* LaCrO4 (space group P21/c): ML-r2SCAN+rVV10 shifted to the HSE06 gap maximum theoretical PV efficiency for a 0.5-micrometer-thick absorber (direct absorption only) 12 %
* tetragonal Fr2ReI2Cl4 (space group I4/mmm): ML-r2SCAN+rVV10 shifted to the HSE06 gap maximum theoretical PV efficiency for a 0.5-micrometer-thick absorber (direct absorption only) 4 %
* Sb10S19 (space group P42/n): ML-r2SCAN shifted to the HSE06 gap maximum theoretical PV efficiency for a 0.5-micrometer-thick absorber (direct absorption only) 17 %
* triclinic NaLi3SnO4 (space group P-1): ML-r2SCAN shifted to the HSE06 gap maximum theoretical PV efficiency for a 0.5-micrometer-thick absorber (direct absorption only) 0 %
* trigonal Pb2CuSi2O7 (space group P-3): ML-r2SCAN shifted to the HSE06 gap maximum theoretical PV efficiency for a 0.5-micrometer-thick absorber (direct absorption only) 1 %
* monoclinic MgCoMn3O8 (space group C2/m): ML-r2SCAN+U shifted to the HSE06 gap maximum theoretical PV efficiency for a 0.5-micrometer-thick absorber (direct absorption only) 5 %
* orthorhombic NaLi2As3O9 (space group Pnma): ML-r2SCAN shifted to the HSE06 gap maximum theoretical PV efficiency for a 0.5-micrometer-thick absorber (direct absorption only) 0 %
* orthorhombic AgBa2GaS4 (space group Pmn21): ML-r2SCAN shifted to the HSE06 gap maximum theoretical PV efficiency for a 0.5-micrometer-thick absorber (direct absorption only) 3 %
* monoclinic CuSnSbSe3 (space group P21/m): ML-r2SCAN+rVV10 shifted to the HSE06 gap maximum theoretical PV efficiency for a 0.5-micrometer-thick absorber (direct absorption only) 22 %
* orthorhombic Sc3MnS6 (space group Cmc21): ML-r2SCAN shifted to the HSE06 gap maximum theoretical PV efficiency for a 0.5-micrometer-thick absorber (direct absorption only) 27 %
* trigonal BaTiPdO6 (space group P312): ML-r2SCAN shifted to the HSE06 gap maximum theoretical PV efficiency for a 0.5-micrometer-thick absorber (direct absorption only) 27 %
* triclinic MgBaP2O7 (space group P-1): ML-r2SCAN shifted to the HSE06 gap maximum theoretical PV efficiency for a 0.5-micrometer-thick absorber (direct absorption only) 0 %
* Rb2KAlBr6 (space group Fm-3m): ML-r2SCAN shifted to the HSE06 gap maximum theoretical PV efficiency for a 0.5-micrometer-thick absorber (direct absorption only) 0 %
* AgBiOSe (space group P4/nmm): ML-r2SCAN shifted to the HSE06 gap maximum theoretical PV efficiency for a 0.5-micrometer-thick absorber (direct absorption only) 24 %
* Zn3SiS3 (space group I4132): ML-r2SCAN shifted to the HSE06 gap maximum theoretical PV efficiency for a 0.5-micrometer-thick absorber (direct absorption only) 12 %
* CsCo3S5 (space group P21212): ML-r2SCAN shifted to the HSE06 gap maximum theoretical PV efficiency for a 0.5-micrometer-thick absorber (direct absorption only) 24 %
* Po2(SO4)3 (space group P-1): ML-r2SCAN shifted to the HSE06 gap maximum theoretical PV efficiency for a 0.5-micrometer-thick absorber (direct absorption only) 0 %
* Li2ZrSe3 (space group C2/m): ML-r2SCAN shifted to the HSE06 gap maximum theoretical PV efficiency for a 0.5-micrometer-thick absorber (direct absorption only) 14 %
* hexagonal Te2P5O3F45 (space group P63): ML-r2SCAN+rVV10 shifted to the HSE06 gap maximum theoretical PV efficiency for a 0.5-micrometer-thick absorber (direct absorption only) 0 %
* triclinic Tm2AgRhS5 (space group P1): ML-r2SCAN shifted to the HSE06 gap maximum theoretical PV efficiency for a 0.5-micrometer-thick absorber (direct absorption only) 23 %
* Ni(SH)Br (space group Pmn21): ML-r2SCAN+rVV10 shifted to the HSE06 gap maximum theoretical PV efficiency for a 0.5-micrometer-thick absorber (direct absorption only) 5 %
* orthorhombic La6FeCu3O13 (space group Cmcm): ML-r2SCAN shifted to the HSE06 gap maximum theoretical PV efficiency for a 0.5-micrometer-thick absorber (direct absorption only) 7 %
* trigonal La6NiGe2S14 (space group P3): ML-r2SCAN shifted to the HSE06 gap maximum theoretical PV efficiency for a 0.5-micrometer-thick absorber (direct absorption only) 4 %
* cubic Mn6TcPd3O14 (space group Fd-3): ML-r2SCAN shifted to the HSE06 gap maximum theoretical PV efficiency for a 0.5-micrometer-thick absorber (direct absorption only) 27 %
* tetragonal K4Ru9O20 (space group I41/a): ML-r2SCAN shifted to the HSE06 gap maximum theoretical PV efficiency for a 0.5-micrometer-thick absorber (direct absorption only) 30 %
* rhombohedral Na2PbMgBr6 (space group R3): ML-r2SCAN shifted to the HSE06 gap + spin-orbit coupling maximum theoretical PV efficiency for a 0.5-micrometer-thick absorber (direct absorption only) 0 %
* orthorhombic NbSF3 (space group Pca21): ML-r2SCAN+rVV10 shifted to the HSE06 gap maximum theoretical PV efficiency for a 0.5-micrometer-thick absorber (direct absorption only) 4 %
* triclinic BaAcHfVO7 (space group P1): ML-r2SCAN shifted to the HSE06 gap maximum theoretical PV efficiency for a 0.5-micrometer-thick absorber (direct absorption only) 1 %
* La2Zr2O5Se2 (space group I4/mmm): ML-r2SCAN shifted to the HSE06 gap maximum theoretical PV efficiency for a 0.5-micrometer-thick absorber (direct absorption only) 3 %
* triclinic C17H16ClNO2 (space group P-1): ML-r2SCAN+rVV10 shifted to the HSE06 gap maximum theoretical PV efficiency for a 0.5-micrometer-thick absorber (direct absorption only) 1 %
* tetragonal Mg3Mn8Cd9Te16Cl8 (space group P4/mbm): ML-r2SCAN+U shifted to the HSE06 gap maximum theoretical PV efficiency for a 0.5-micrometer-thick absorber (direct absorption only) 13 %
* BiFeSnO5 (space group P321): ML-r2SCAN shifted to the HSE06 gap + spin-orbit coupling maximum theoretical PV efficiency for a 0.5-micrometer-thick absorber (direct absorption only) 3 %